Estimates from a network trained on simulations for possibly hypothetical materials:

We ran ML-hybrid DFT (HSE06) on triclinic Cr2RbBr7 in P-1, #2 and found that its predicted minimum direct band gap is 2.7 eV.
When NaCl(110) (Fm-3m) on MgTe2(100) (Pa-3) is calculated with ML-r²SCAN+rVV10, the interface dipole Δ is -0.9 eV.
When BaSn2P2Pt4 in R3m is calculated with ML-DFT (r2SCAN), the reflectance trough wavelength is 510 nm.
We ran ML-DFT (r2SCAN) on tetragonal Fe7AuSr2 in P-4m2, #115 and found that its reflectance at a wavelength of 550 nm is 54 %.
When monoclinic SnW4B in P2/m, #10 is calculated with ML-DFT (r2SCAN), the Re(ε) at 633 nm is 4.
We ran ML-r²SCAN and r²SCAN+rVV10 on triclinic ZnBa2SbAs in P-1, #2 and found that its Δn is 0.63.
We ran ML-DFT (r2SCAN) on orthorhombic Sm2BaO4 in Pnma, #62 (calculated at 300 K) and found that its median lifetime of heat-carrying phonons is 11 ps.
We ran ML-DFT (r2SCAN) on trigonal SnIn2Ni2 in P3m1, #156 and found that its interband part of Im ε(ω) at a photon energy of 1.5 eV is 24.
When MgTeF6 in P21/c is calculated with ML-DFT (r2SCAN), the hole DOS mass mdh is 7 m0.
When monoclinic AgLu7LiSe7Br9 in P21, #4 is calculated with ML-r²SCAN+rVV10 and r²SCAN, the longitudinal piezoelectric d constant maximised over direction is 2 pC/N.
We ran ML-hybrid DFT (HSE06) on rhombohedral Al16Cd25Ca7P16S32 in R3m, #160 and found that its predicted minimum direct band gap is 2.2 eV.
When rhombohedral Ni9MoZn2 in R3m, #160 is calculated with ML-DFT (r2SCAN), the volume magnetization μ0M is 0.16 T.